- Na$_{21}$CaAlZn$_{32}$Ir$_{14}$ (space group P4mm): ML-DFT (r2SCAN) cohesive energy 2.61 eV/atom
- Cu4(SO4)Te (space group P213): ML-DFT (r2SCAN) cohesive energy 3.92 eV/atom
- Ga$_3$As$_2$P (space group Cc): ML-DFT (r2SCAN) cohesive energy 3.41 eV/atom
- LaIr$_3$B$_2$ (space group P6/mmm): ML-DFT (r2SCAN) cohesive energy 6.94 eV/atom
- MgV$_2$Fe$_6$C$_3$ (space group P4/mmm): ML-DFT (r2SCAN) cohesive energy 5.13 eV/atom
- HfPtCuAl (space group C2/m): ML-DFT (r2SCAN) cohesive energy 5.68 eV/atom
- MgZr$_2$W$_3$ (space group P4/mmm): ML-DFT (r2SCAN) cohesive energy 6.09 eV/atom
- Pb$_2$La$_7$ (space group P$\bar{3}$1m): ML-DFT (r2SCAN) cohesive energy 4.08 eV/atom
- Sr$_3$CuSi$_2$Ir$_3$Au$_3$ (space group P4/m): ML-DFT (r2SCAN) cohesive energy 4.83 eV/atom
- U$_2$Np$_2$S$_7$ (space group Cm): ML-DFT (r2SCAN) cohesive energy 5.63 eV/atom
- K4SrThCdP4 (space group P21/m): ML-r²SCAN+rVV10 cohesive energy 3.30 eV/atom
- Ca$_4$La$_2$Bi$_3$O$_2$ (space group I4/mmm): ML-r²SCAN+rVV10 cohesive energy 4.72 eV/atom
- LaPd5Te2 (space group I4/mmm): ML-DFT (r2SCAN) cohesive energy 4.30 eV/atom
- BaRhBi (space group C2/m): ML-r²SCAN+rVV10 cohesive energy 4.22 eV/atom
- KIn$_3$Sb$_2$S$_2$ (space group P$\bar{4}$m2): ML-r²SCAN+rVV10 cohesive energy 3.16 eV/atom
- KBeSb (space group C2/m): ML-DFT (r2SCAN) cohesive energy 2.77 eV/atom
- MgPd$_2$Si (space group Cmcm): ML-DFT (r2SCAN) cohesive energy 4.28 eV/atom
- Ta3Ru8Sn5 (space group Cmmm): ML-DFT (r2SCAN) cohesive energy 5.98 eV/atom
- Ge$_5$Ag (space group P$\bar{3}$m1): ML-DFT (r2SCAN) cohesive energy 3.58 eV/atom
- Hf$_5$ZrN$_6$ (space group P6$_3$/mcm): ML-DFT (r2SCAN) cohesive energy 7.42 eV/atom
- Y$_2$Hf$_3$Ti$_4$N$_9$ (space group I4/mmm): ML-DFT (r2SCAN) cohesive energy 6.82 eV/atom
- BaIn$_2$Se$_4$ (space group P4/nbm): ML-r²SCAN+rVV10 cohesive energy 3.84 eV/atom
- Nb$_2$W$_2$Si$_2$B (space group C2/m): ML-DFT (r2SCAN) cohesive energy 6.79 eV/atom
- AlSnBi (space group I4mm): ML-r²SCAN+rVV10 cohesive energy 3.04 eV/atom
- Hf$_4$MoAs$_2$ (space group I4/mmm): ML-r²SCAN+rVV10 cohesive energy 6.19 eV/atom
- Rh$_2$ZrNbSb$_2$ (space group P$\bar{4}$m2): ML-DFT (r2SCAN) cohesive energy 5.57 eV/atom
- Cr4Al13Si4 (space group F-43m): ML-DFT (r2SCAN) cohesive energy 3.92 eV/atom
- Zr$_3$Cu$_2$AuGa$_3$ (space group P$\bar{6}$2m): ML-DFT (r2SCAN) cohesive energy 4.62 eV/atom
- Sn$_4$O$_5$ (space group I4/m): ML-DFT (r2SCAN) cohesive energy 4.43 eV/atom
- Ti$_2$ZnAg$_2$Pt$_8$Rh$_2$ (space group P4/nmm): ML-DFT (r2SCAN) cohesive energy 5.43 eV/atom
- CoTa$_3$ (space group Pnma): ML-DFT (r2SCAN) cohesive energy 7.29 eV/atom
- Sc$_2$Co$_2$GaAl$_3$ (space group Cm): ML-DFT (r2SCAN) cohesive energy 4.40 eV/atom